Estimated by a model fitted to DFT

{"compound": "bixbyite In2O3", "system": "nearest-neighbour pair of an interstitial Na atom and the Mn_i defect", "method": "ML-HSE06", "charge-neutral pair binding energy [eV]": 0.14}